intermetallic Y6Mg6Bi2Ir (C2, #5) by ML-DFT-r2SCAN -> resistivity ρ at 300 K 89 μΩ·cm
intermetallic RuRh3Mg16Al4 (R3m, #160) by ML-DFT-r2SCAN -> resistivity ρ at 300 K 29 μΩ·cm
Sc11Mo28AsC30 (Pm, #6) by ML-DFT-PBEsol -> resistivity ρ at 300 K 94 μΩ·cm
intermetallic Hf6ZnBi2 (P-62m, #189) by ML-DFT-r2SCAN -> resistivity ρ at 300 K 52 μΩ·cm
gallium titanium oxide (Ga2TiO2) (Pmma, #51) by ML-PBEsol + SOC -> resistivity ρ at 300 K 27 μΩ·cm
La5AsTe4 (I4/mmm) by ML-DFT-r2SCAN -> resistivity ρ at 300 K 34 μΩ·cm
intermetallic Al3Cu2RhAu4 (P-42m, #111) by ML-DFT-r2SCAN -> resistivity ρ at 300 K 12 μΩ·cm
intermetallic NaCuGa2Al4 (P4/mmm, #123) by ML-DFT-PBEsol -> resistivity ρ at 300 K 11 μΩ·cm
Cr6Co3NiPt2 (Pc) by ML-DFT-r2SCAN -> resistivity ρ at 300 K 55 μΩ·cm
yttrium zinc cobalt germanide (Y3Zn4Co8Ge6) (P4/mmm, #123) by ML-DFT-r2SCAN -> resistivity ρ at 300 K 45 μΩ·cm
intermetallic AuZn (Cmcm, #63) by ML-DFT-r2SCAN -> resistivity ρ at 300 K 8 μΩ·cm
thorium manganese germanide (ThMn15Ge11) (Pmma, #51) by ML-DFT-PBEsol -> resistivity ρ at 300 K 176 μΩ·cm
neodymium yttrium telluride (Nd5Y4Te) (I4/m, #87) by ML-DFT-r2SCAN -> resistivity ρ at 300 K 124 μΩ·cm
intermetallic BiRh2 (Fd-3m, #227) by ML-DFT-r2SCAN -> resistivity ρ at 300 K 45 μΩ·cm
barium silver indium germanide (Ba2Ag4InGe3) (P-4m2, #115) by ML-DFT-r2SCAN -> resistivity ρ at 300 K 31 μΩ·cm
SrHf3Mn3Si3Ge2 (C2/m, #12) by ML-DFT-r2SCAN -> resistivity ρ at 300 K 114 μΩ·cm